Estimates for ideal, clean interfaces

We ran ML-r²SCAN+rVV10 on R3̄m PtCoO₂(011̄2) on a P6̄2m SrAs(101̄0) substrate (remark: this method failed a lab check: work of separation) and found that its work per unit area to separate the interface into two free surfaces is 1.95 J m⁻². We ran ML-r²SCAN+rVV10 on Pnma IrGe(001) on a Fm3̄m Cu(110) substrate and found that its work per unit area to separate the interface into two free surfaces is 2.88 J m⁻². We ran ML-r²SCAN+rVV10 on P4/nmm CuMnAs(001) on a Pnma NaMgF₃(010) substrate (remark: this method failed a lab check: work of separation) and found that its work per unit area to separate the interface into two free surfaces is 0.72 J m⁻². When R32 Ni₃Se₂(101̄1) on a P6₃22 Ni₃N(112̄1) substrate is calculated with ML-r²SCAN+rVV10, the work per unit area to separate the interface into two free surfaces is 1.98 J m⁻². We ran ML-r²SCAN+rVV10 on Ga(010) deposited on MoB(112) (α-MoB type) (remark: this method has passed no lab check, and failed one on pairs that react) and found that its reversible work per unit area to separate the interface into two free surfaces is 2.63 J m⁻². When R3̄m RbHoSe₂(0001) on a R3̄m KErS₂(0001) substrate is calculated with ML-r²SCAN+rVV10, the work per unit area to separate the interface into two free surfaces is 1.27 J m⁻². When Cmcm CaTi₂O₄(021) on an Im3̄m Nb(100) substrate is calculated with ML-r²SCAN+rVV10, the work per unit area to separate the interface into two free surfaces is 3.28 J m⁻². When Fd-3m MgSc2S4(110) on F-43m ScNiSb(110) is calculated with ML-r²SCAN+rVV10, the work per unit area to separate the interface into two free surfaces is 1.61 J m⁻². When P6/mmm MgB₂(101̄1) on a P6₃/mmc NiSb(101̄0) substrate is calculated with ML-r²SCAN+rVV10, the work per unit area to separate the interface into two free surfaces is 1.31 J m⁻². When Ti(0001) on Zr-ended Zr2SnC(0001) (211 MAX structure) is calculated with ML-r²SCAN+rVV10 (remark: this method has passed no lab check, and failed one on pairs that react), the reversible work per unit area to separate the interface into two free surfaces is 3.91 J m⁻². When Pm-3n Nb3Sn(110) on Cmcm CaPtO3(110) is calculated with ML-r²SCAN+rVV10 (remark: this method failed a lab check: work of separation), the work per unit area to separate the interface into two free surfaces is 5.12 J m⁻². We ran ML-r²SCAN+rVV10 on P6₃22 Ni₃N(112̄1) on a R3̄m RbYS₂(0001) substrate (remark: this method failed a lab check: work of separation) and found that its work per unit area to separate the interface into two free surfaces is 0.42 J m⁻². When Fm3̄m ThGe(100) on a Fd3̄m LiGa(100) substrate is calculated with ML-r²SCAN+rVV10, the work per unit area to separate the interface into two free surfaces is 1.68 J m⁻². When I4/mcm Co2B(101) on R-3 Y6WO12(01-12) is calculated with ML-r²SCAN+rVV10 (remark: this method failed a lab check: work of separation), the work per unit area to separate the interface into two free surfaces is 1.38 J m⁻². When I4/mmm In(110) on an I4/mcm Fe₂B(101) substrate is calculated with ML-r²SCAN+rVV10, the work per unit area to separate the interface into two free surfaces is 2.32 J m⁻². When P-3m1 NiTe2(0001) on Pnma Ca3SiO(110) is calculated with ML-r²SCAN+rVV10 (remark: this method failed a lab check: work of separation), the work per unit area to separate the interface into two free surfaces is 1.51 J m⁻². We ran ML-r²SCAN+rVV10 on R3̄m Sr₂NI(101̄4) on a C2/m BaBiO₃(111) substrate and found that its work per unit area to separate the interface into two free surfaces is 1.15 J m⁻². When Cd(0001) deposited on La₂SiO₅(100) (X1 oxyorthosilicate type) is calculated with ML-r²SCAN+rVV10 (remark: this method failed a lab check: a work of adhesion's change between two substrates), the reversible work per unit area to separate the interface into two free surfaces is 0.69 J m⁻². When Sc(0001) deposited on LaScO₃(100) (orthorhombic perovskite type) is calculated with ML-r²SCAN+rVV10 (remark: this method failed a lab check: a work of adhesion's change between two substrates), the reversible work per unit area to separate the interface into two free surfaces is 2.18 J m⁻². We ran ML-r²SCAN+rVV10 on Fm3̄m CoSi₂(111) on a R3̄m BaTiF₆(112̄0) substrate (remark: this method failed a lab check: work of separation) and found that its work per unit area to separate the interface into two free surfaces is 0.42 J m⁻². When Pm3̄m HoTl(110) on an I4/mmm Y₂BiO₂(101) substrate is calculated with ML-r²SCAN+rVV10, the work per unit area to separate the interface into two free surfaces is 1.6 J m⁻². When Fm3̄m Co₂MnGe(100) on a Pnma PbCl₂(100) substrate is calculated with ML-r²SCAN+rVV10 (remark: this method failed a lab check: work of separation), the work per unit area to separate the interface into two free surfaces is 1.04 J m⁻². We ran ML-r²SCAN+rVV10 on Fm3̄m Rh(110) on a Cmcm ZrSi₂(001) substrate and found that its work per unit area to separate the interface into two free surfaces is 4.75 J m⁻². We ran ML-r²SCAN+rVV10 on P6₃/mmc BN(0001) on a P3̄m1 BaMg₂As₂(101̄1) substrate and found that its work per unit area to separate the interface into two free surfaces is 0.31 J m⁻². We ran ML-r²SCAN+rVV10 on Fm3̄m NiO(100) on a P4/nmm PbBrF(001) substrate and found that its work per unit area to separate the interface into two free surfaces is 0.48 J m⁻². We ran ML-r²SCAN+rVV10 on R-3m Ti5Al2C3(0001) on Fm-3m LaMg3(110) and found that its work per unit area to separate the interface into two free surfaces is 2.59 J m⁻². We ran ML-r²SCAN+rVV10 on Im3̄m Fe(100) on a P2₁/m HfSe₃(001) substrate (remark: this method failed a lab check: work of separation) and found that its work per unit area to separate the interface into two free surfaces is 1.63 J m⁻². We ran ML-r²SCAN+rVV10 on Sb(0001) on KBr(110) (rock salt structure) (remark: this method failed a lab check: a work of adhesion's change between two substrates) and found that its reversible work per unit area to separate the interface into two free surfaces is 0.23 J m⁻². We ran ML-r²SCAN+rVV10 on P6₄22 TaSi₂(101̄1) on a Fm3̄m LaH₂(111) substrate and found that its work per unit area to separate the interface into two free surfaces is 2.15 J m⁻². When Imma BaAg₂(121) on a Cmcm NiB(010) substrate is calculated with ML-r²SCAN+rVV10, the work per unit area to separate the interface into two free surfaces is 1.96 J m⁻². We ran ML-r²SCAN+rVV10 on Im3̄m Mo(110) on a C2/c NdNbO₄(010) substrate (remark: this method failed a lab check: work of separation) and found that its work per unit area to separate the interface into two free surfaces is 1.65 J m⁻². We ran ML-r²SCAN+rVV10 on Fm3̄m AgBr(100) on a Pnma SrHfO₃(010) substrate and found that its work per unit area to separate the interface into two free surfaces is 1.05 J m⁻².